Machine-learning estimates, not calculations

Crystal, Symmetry, Case, Method, Remark, Result
hexagonal BN, -, silver at the boron position next to rhenium at the boron position, ML-estimated HSE06 hybrid DFT, shallow levels aren't counted, trap level Et − Ev (+2/+1) 0.44 eV
bixbyite Y2O3, -, nitrogen at the oxygen position next to phosphorus at the oxygen position, surrogate HSE06 hybrid DFT, shallow levels aren't counted, trap level Et − Ev (+2/+1) 2.89 eV
4H-SiC, #186, yttrium at the carbon position next to the fluorine interstitial, ML-HSE06 hybrid DFT, shallow levels aren't counted, trap level Et − Ev (+2/+1) 1.01 eV
wurtzite GaN, P63mc, In on Ga's site next to interstitial C, surrogate HSE06 hybrid DFT, shallow levels aren't counted, trap level Et − Ev (0/−1) 2.95 eV
corundum (Al2O3), -, lithium at the aluminum position next to an aluminum vacancy, surrogate HSE06 hybrid DFT, shallow levels aren't counted, trap level Et − Ev (−2/−3) 2.15 eV
alpha-quartz GeO2, #152, arsenic at the oxygen position next to gallium at the germanium position, surrogate HSE06 hybrid DFT, shallow levels aren't counted, trap level Et − Ev (+2/+1) 2.22 eV
rutile SnO2, P42/mnm, Br on O's site next to a vacancy of Sn, ML-estimated HSE06 hybrid DFT, shallow levels aren't counted, trap level Et − Ev (+1/0) 1.66 eV
bixbyite In2O3, Ia-3, Te on O's site next to interstitial H, estimated HSE06 hybrid DFT, shallow levels aren't counted, trap level Et − Ev (+3/+1) 1.02 eV
diamond cubic Si, Fd-3m, "Pt on Si's site next to interstitial vanadium (V, which isn't a vacancy)", ML-estimated HSE06 hybrid DFT, shallow levels aren't counted, trap level Et − Ev (+2/+1) 0.04 eV
ZnTe, F-43m, W on Zn's site next to interstitial Be, ML-estimated HSE06 hybrid DFT, shallow levels aren't counted, trap level Et − Ev (0/−1) 1.98 eV
low quartz (SiO2), -, aluminum at the silicon position next to cadmium at the silicon position, surrogate HSE06 hybrid DFT, shallow levels aren't counted, trap level Et − Ev (−1/−2) 2.92 eV
monoclinic HfO2, #14, tungsten at the hafnium position next to the manganese interstitial, surrogate HSE06 hybrid DFT, shallow levels aren't counted, trap level Et − Ev (+6/+5) 1.03 eV